Neural-network predictions:

| Crystal | Method | Remark | Result |
|---|---|---|---|
| BaTiO3(11-20) (R3m) with a ZnO(11-20) (P63mc) overlayer | ML-r2SCAN+rVV10 with HSE06 band edges | - | valence band offset (ZnO relative to BaTiO3) 0.51 eV |
| TlAsS2(001) (P21/c) with an As2O5(100) (P212121) overlayer | ML-r2SCAN+rVV10 with HSE06 band edges | - | valence band offset (As2O5 relative to TlAsS2) -3.07 eV |
| Sr3Sn2O7(100) (Cmcm) with a SiGe(110) (F-43m) overlayer | ML-r2SCAN+rVV10 with HSE06 band edges | - | valence band offset (SiGe relative to Sr3Sn2O7) 3.59 eV |
| InTaO4(110) (P2/c) with a KSmS2(0001) (R-3m) overlayer | ML-r2SCAN+rVV10 with HSE06 band edges | 4f levels left out | valence band offset (KSmS2 relative to InTaO4) 4.03 eV |
| R-3m RbTbSe2(10-11) on I-42d ZnGeP2(110) | ML-r2SCAN+rVV10 with HSE06 band edges | 4f levels left out | valence band offset (RbTbSe2 relative to ZnGeP2) -0.41 eV |
| Al2O3(01-12) (R-3c) with a Sr4P2O(001) (I4/mmm) overlayer | ML-r2SCAN+rVV10 with HSE06 band edges | - | valence band offset (Sr4P2O relative to Al2O3) 3.47 eV |
| SiO2(10-11) (P3221) with a Ba2HfS4(001) (I4/mmm) overlayer, fit 2 | ML-r2SCAN+rVV10 with HSE06 band edges | - | valence band offset (Ba2HfS4 relative to SiO2) 2.33 eV |
| SiC(111)B (F-43m) with a NaYS2(0001) (R-3m) overlayer | ML-r2SCAN+rVV10 with HSE06 band edges | - | valence band offset (NaYS2 relative to SiC) -1.83 eV |
| Bi2SiO5(100) (Cmc21) with a LaNbO4(010) (C2/c) overlayer | ML-r2SCAN+rVV10 with HSE06 band edges | - | valence band offset (LaNbO4 relative to Bi2SiO5) -0.37 eV |
| P42/mnm TiO2(100) on P-3m1 SrMg2Bi2(0001) | ML-r2SCAN+rVV10 with HSE06 band edges | - | valence band offset (TiO2 relative to SrMg2Bi2) -3.48 eV |
| Cu2ZnSnS4(001) (I-4) with a PtS(112) (P42/mmc) overlayer, fit 3 | ML-r2SCAN+rVV10 with HSE06 band edges | - | valence band offset (PtS relative to Cu2ZnSnS4) 0.18 eV |
| Ge3N4(10-10) (P31c) with a TlInS2(0001) (P63/mmc) overlayer | ML-r2SCAN+rVV10 with HSE06 band edges | - | valence band offset (TlInS2 relative to Ge3N4) 1.03 eV |
| Si2N2O(100) (Cmc21) with a BaSe(100) (Fm-3m) overlayer | ML-r2SCAN+rVV10 with HSE06 band edges | - | valence band offset (BaSe relative to Si2N2O) 1.89 eV |
| Y3TaO7(100) (C2221) with an AlF3(10-14) (R-3c) overlayer, fit 3 | ML-r2SCAN+rVV10 with HSE06 band edges | - | valence band offset (AlF3 relative to Y3TaO7) -4.88 eV |
| GaF3(01-12) (R-3c) with a Mg2SiO4(010) (Pnma) overlayer | ML-r2SCAN+rVV10 with HSE06 band edges | - | valence band offset (Mg2SiO4 relative to GaF3) 2.64 eV |
| C2/c Bi2Se3O10(100) on R-3c Al2O3(0001) | ML-r2SCAN+rVV10 with HSE06 band edges | - | valence band offset (Bi2Se3O10 relative to Al2O3) -1.03 eV |